Properties predicted by machine learning for known or invented materials (not simulated directly)

We ran ML-r²SCAN+rVV10 on Ta2SbPd3Se9 (Pmc2_1) and found that its 700–1350 nm absorption cross section per volume of a sphere in water in the small-particle limit is 4.86 μm²/μm³.